Approximate values from a learned model for real and hypothetical materials (not simulated directly).

Within ML-RPBE, the (121) surface of divanadium nitride (#60) is found to have a ΔE_O (RPBE) of -2.32 eV. The (11-20) surface of AsCTiV (#187) was studied in an ML model of the study of adsorption in HSE06 (starting from r2SCAN's structures), where its E<sub>ads</sub>(N) from HSE06 equals -0.99 eV. Within ML-RPBE, the (100) surface of TbCr6ThSe4S4 (P2/m) is found to have a ΔE_O (RPBE) of -1.08 eV. The (331) surface of VCoGa2 (Fm-3m) was studied in ML-RPBE, where its RPBE-calculated adsorption energy E<sub>ads</sub> for CO equals -1.37 eV. Within an ML model of the study of adsorption in HSE06 (starting from r2SCAN's structures), the (20-21) surface of GdCo3ZnB (P6/mmm) is found to have an E<sub>ads</sub> of CO (HSE06) of -2.47 eV. Within ML-r2SCAN, the (001) surface of PPt<sub>5</sub>Te (#123) is found to have a r²SCAN ΔE<sub>ads</sub>(O) of 0.30 eV. The (131) surface of intermetallic VSn<sub>2</sub> (#70) was studied in ML-RPBE, where its ΔE_H (RPBE) equals -0.19 eV. Within ML-BEEF-vdW, on RPBE's structures, the (20-21) surface of FeHf<sub>6</sub>Nb<sub>8</sub>Pt<sub>4</sub>Ru<sub>10</sub> (#187) is found to have an adsorption energy ΔE_H calculated with the BEEF-vdW functional of -0.88 eV. Within an ML model of the study of adsorption in HSE06 (starting from r2SCAN's structures), the (111) surface of hafnium rhenium fluoride HfReF<sub>2</sub> (#123) is found to have an E<sub>ads</sub> of H<sub>2</sub>O (HSE06) of -0.81 eV. Within ML-RPBE, the (0001) surface of Cl<sub>2</sub>Pt<sub>3</sub>Sb (#166) is found to have a ΔE_H (RPBE) of 0.09 eV. The (001) surface of Bi<sub>2</sub>I<sub>2</sub>STe (#6) was studied in an ML model of the study of adsorption in HSE06+D4 (starting from r2SCAN's structures), where its E<sub>ads</sub>(N) from HSE06+D4 equals 2.19 eV. Within ML-RPBE, the (110) surface of Ta2Be3Ga (I41/amd) is found to have a ΔE_H (RPBE) of -0.79 eV.